According to ML-DFT-r2SCAN, ErMn3Ni3S9Y2 (space group #4) (remark: without LO-TO splitting) has a maximum zone-center phonon frequency (no LO-TO splitting) of 362 1/cm.